Machine-learning estimates, not calculations

## cementite-type Cr3C(011)/cubic LaNi2(100) interface
ML-estimated r2SCAN+rVV10 results
work of separation: 3.6 J m⁻²

## P-43m Cu3TaS4(110) on C2/c BiO2(100)
ML-estimated r2SCAN+rVV10 results
work of separation: 1.03 J m⁻²

## tetragonal Mo5Si3(100)/WC-type ZrTe(10-11) interface
ML-estimated r2SCAN+rVV10 results
work of separation: 3.09 J m⁻²

## orthorhombic IrSi(011)/hexagonal LiPd(0001) interface
ML-estimated r2SCAN+rVV10 results
work of separation: 2.8 J m⁻²

## CsCl-type HoHg(110)/tetragonal ZrAl3(001) interface
ML-estimated r2SCAN+rVV10 results
work of separation: 2.34 J m⁻²

## Cmmm BiTi8O7(010) on Fm-3m Pb(111)
ML-estimated r2SCAN+rVV10 results
work of separation: 1.05 J m⁻²

## tetragonal ZrSiS(001)/tetragonal Ba3SiO5(001) interface
ML-estimated r2SCAN+rVV10 results
remark: this method failed a lab check: work of separation
work of separation: 0.5 J m⁻²

## film of Sc(0001) on anti-rutile-type Ti2N(111)
ML-estimated r2SCAN+rVV10 results
remark: this method has passed no lab check, and failed one on pairs that react
work of separation: 3.01 J m⁻²

## marcasite-type OsSb2(010)/rhombohedral CdCl2(0001) interface
ML-estimated r2SCAN+rVV10 results
work of separation: 0.22 J m⁻²

## rhombohedral BaGeF6(10-10)/cubic BaSe(100) interface
ML-estimated r2SCAN+rVV10 results
work of separation: 0.28 J m⁻²

## cubic CsBr(110)/vacancy-ordered double perovskite Cs2ZrCl6(110) interface
ML-estimated r2SCAN+rVV10 results
work of separation: 0.16 J m⁻²

## trigonal HfTe2(0001)/orthorhombic Ag2SeO4(011) interface
ML-estimated r2SCAN+rVV10 results
remark: this method failed a lab check: work of separation
work of separation: 0.42 J m⁻²